Machine-learning estimates, not calculations

Y(0001) on ZrO2(−111) (baddeleyite structure) by ML-estimated r2SCAN+rVV10 (remark: this method failed a lab check: a work of adhesion's change between two substrates) => W_sep 1.96 J m⁻²
rhombohedral Ga₂O₃(011̄2) covered by HfS₃(001) by ML-estimated r2SCAN+rVV10 => W_sep 0.39 J m⁻²
HfB₂(112̄0) covered by TiAl(101) by ML-estimated r2SCAN+rVV10 => W_sep 3.98 J m⁻²
ScRh₃(110) covered by monoclinic MoO₂(101̄) by ML-estimated r2SCAN+rVV10 => W_sep 2.32 J m⁻²
cubic CsPbBr₃(110) covered by Nb₃Au(110) by ML-estimated r2SCAN+rVV10 (remark: this method failed a lab check: work of separation) => W_sep 1.64 J m⁻²
SmRh(110) covered by Nb₂Se(001) by ML-estimated r2SCAN+rVV10 => W_sep 1.89 J m⁻²
Fm-3m Ag(110) on F-43m InP(111)A by ML-estimated r2SCAN+rVV10 (remark: this method failed a lab check: work of separation) => W_sep 1.52 J m⁻²
P63/mmc Cr2AlC(0001) on P42/mnm SnO2(110) by ML-estimated r2SCAN+rVV10 (remark: this method failed a lab check: work of separation) => W_sep 2.85 J m⁻²
Ca₄As₂O(101) covered by PtSn₂(111) by ML-estimated r2SCAN+rVV10 (remark: this method failed a lab check: work of separation) => W_sep 1.14 J m⁻²
ZrRh₃(110) covered by ThRh₃(100) by ML-estimated r2SCAN+rVV10 => W_sep 4.78 J m⁻²
Ba₂PbO₄(001) covered by Na₂Te(110) by ML-estimated r2SCAN+rVV10 => W_sep 0.46 J m⁻²
CdBr₂(0001) [4H polytype] covered by LaNbO₄(221̄) by ML-estimated r2SCAN+rVV10 => W_sep 0.44 J m⁻²
R-3 Mo3Te4(10-11) on I23 Bi12SiO20(100) by ML-estimated r2SCAN+rVV10 (remark: this method failed a lab check: work of separation) => W_sep 0.62 J m⁻²
BaCu₂O₂(101) covered by Ta(100) by ML-estimated r2SCAN+rVV10 (remark: this method failed a lab check: work of separation) => W_sep 1.77 J m⁻²
YGe₃(010) covered by Co₂AlSi₂(0001) by ML-estimated r2SCAN+rVV10 => W_sep 2.52 J m⁻²
Sn(101) covered by ZrN(100) by ML-estimated r2SCAN+rVV10 => W_sep 1.37 J m⁻²
RbLaSe₂(0001) covered by Gd₃BiO₃(001) by ML-estimated r2SCAN+rVV10 => W_sep 0.52 J m⁻²
rhombohedral Al₂O₃(0001) covered by Ta(111) by ML-estimated r2SCAN+rVV10 (remark: this method failed a lab check: work of separation) => W_sep 3.43 J m⁻²
P6322 Ni3N(0001) on Fd-3m HfMo2(111) by ML-estimated r2SCAN+rVV10 => W_sep 5.26 J m⁻²
CuAl(101̄) covered by FeRh(100) by ML-estimated r2SCAN+rVV10 => W_sep 3.55 J m⁻²
Ba₃SnO(111) covered by NbRu(101) by ML-estimated r2SCAN+rVV10 => W_sep 2.15 J m⁻²
La₂Pd₂O₅(110) covered by B₆O(0001) by ML-estimated r2SCAN+rVV10 => W_sep 2.75 J m⁻²
Ag₂BaSnSe₄(010) covered by NbGe₂(0001) by ML-estimated r2SCAN+rVV10 (remark: this method failed a lab check: work of separation) => W_sep 1.14 J m⁻²
CaO(100) covered by YbSi₂(112̄0) by ML-estimated r2SCAN+rVV10 (remark: this method failed a lab check: work of separation) => W_sep 0.83 J m⁻²
Ti(0001)/ZrC(110) interface by ML-estimated r2SCAN+rVV10 (remark: this method has passed no lab check, and failed one on pairs that react) => W_sep 4.89 J m⁻²
Ni₃Sn₄(100) covered by Co₂FeSi(111) by ML-estimated r2SCAN+rVV10 => W_sep 3.99 J m⁻²
Ba(110)/B-terminated Ta₂B(001) interface by ML-estimated r2SCAN+rVV10 (remark: this method has passed no lab check, and failed one on pairs that react) => W_sep 2.16 J m⁻²
PtSb(101̄0) covered by TiO(201) by ML-estimated r2SCAN+rVV10 => W_sep 2.08 J m⁻²
P4/mmm TiAl(001) on P312 SrGeTeO6(11-20) by ML-estimated r2SCAN+rVV10 (remark: this method failed a lab check: work of separation) => W_sep 5.16 J m⁻²
Cmm2 V2MoO8(010) on P21/c ZnAs2(100) by ML-estimated r2SCAN+rVV10 => W_sep 0.75 J m⁻²
MgPd(110) covered by LaRu₂(110) by ML-estimated r2SCAN+rVV10 => W_sep 2.64 J m⁻²
P6/mmm TiB2(10-11) on Fm-3m NbC(100) by ML-estimated r2SCAN+rVV10 => W_sep 2.73 J m⁻²